Machine-learning estimates for real and hypothetical materials.

Within ML-r2SCAN, ZrPd9Ta2 (P4/mmm) is found to have an absorption of a small sphere in water (400 to 700 nm) of 7.65 μm²/μm³.